# Values estimated by a neural network for real and hypothetical materials

formula & symmetry & system & method & remark & result \\
\hline
GaBiNi2O6 & R3 & - & ML-HSE06 hybrid DFT & - & optical permittivity ε$_{opt}$ 5.33 \\
orthorhombic Ho$_{2}$SrS$_{4}$ & Cmcm, no. 63 & sulfur-site arsenic (As$_{S}$) & ML-r2SCAN+rVV10 with HSE06 band edges & further charges may be stable; 4f levels left out & acceptor ionization energy (0/−1) 1.06 eV \\